A fitted model's guesses for materials that may not exist (not calculations):

When monoclinic Mg(H₂PO₄)₂·2H₂O [P2₁/c, No. 14] is calculated with ML-HSE06, the predicted bandgap is 7.63 eV.
When rhombohedral Tb₄Se₃ [R3̄m, No. 166] is calculated with ML-HSE06 (remark: 4f levels left out), the predicted bandgap is 0.00 eV.
When rhombohedral Rb₄CdAsP [R3m, No. 160] is calculated with ML-HSE06, the predicted bandgap is 1.19 eV.
We ran ML-HSE06 on monoclinic CeMnOsB₆ [C2/m, No. 12] and found that its predicted bandgap is 0.00 eV.